# A fitted model's guesses (not calculations)

Calculations on V<sub>3</sub>S(110) (I-42m) on Se(10-10) (P3<sub>1</sub>21) with ML-r2SCAN+rVV10 (remark: this method failed a lab check) yield a work of separation of 2.89 J/m².
With ML-r2SCAN+rVV10, we obtain for Sr<sub>2</sub>TiO<sub>4</sub>(001) (I4/mmm) on BaTiO<sub>3</sub>(100) (P4mm) (remark: this method failed a lab check) a work of separation of 2.80 J/m².
With ML-r2SCAN+rVV10, we obtain for TiTc(110) (Pm-3m) on BeSnAs<sub>2</sub>(100) (I-42d) (remark: this method failed a lab check) a work of separation of 2.72 J/m².
With ML-r2SCAN+rVV10, we obtain for Pm-3m HoHg(111) on R-3m As(0001) (remark: this method failed a lab check) a work of separation of 2.22 J/m².
With ML-r2SCAN+rVV10, we obtain for Nb<sub>2</sub>Se(100) (C2/m) on HfRu(110) (Pm-3m) (remark: this method failed a lab check) a work of separation of 2.77 J/m².
With ML-r2SCAN+rVV10, we obtain for SiGe(110) (F-43m) on RbTbSe<sub>2</sub>(10-11) (R-3m) (remark: this method failed a lab check) a work of separation of 0.58 J/m².
Calculations on Pt(100) (Fm-3m) on CdTe(111)A (F-43m), fit 2 with ML-r2SCAN+rVV10 (remark: this method failed a lab check) yield a work of separation of 2.29 J/m².
Calculations on LaPt<sub>2</sub>(100) (Fd-3m) on Ca<sub>2</sub>Si(001) (Pnma) with ML-r2SCAN+rVV10 (remark: this method failed a lab check) yield a work of separation of 2.08 J/m².